# Predictions of a model fitted to DFT for possibly hypothetical materials

With ML-r2SCAN, we obtain for the (31-1) surface of Sr2Sn3O8 [C2/m] (from the bulk band edges) an ionization potential of 6.71 eV. Calculations on Si2Sn7Te2P6O21 [C2] with ML-r2SCAN yield an E_form of -1.97 eV atom⁻¹.